V2Se (2L) by ML-r2SCAN+rVV10 (remark: this method failed a lab check) => work of separation 0.489 J/m²
Ni2BiTe2 (2L) by ML-r2SCAN+rVV10 (remark: this method failed a lab check) => work of separation 0.443 J/m²
Fe2SbI2 (2L) by ML-r2SCAN+rVV10 (remark: this method failed a lab check) => work of separation 0.286 J/m²
TlSiTe (2L) by ML-r2SCAN+rVV10 (remark: this method failed a lab check) => work of separation 0.312 J/m²